Calculated results with some random noise added

approximate HSE06 gives a complex of Sr at a La site and Sr substituting for La in rhombohedral LaAlO3 (remark: the host may rearrange around Sr_La–Sr_La(+1)) a +1/0 ionization level above the VBM of 0.15 eV.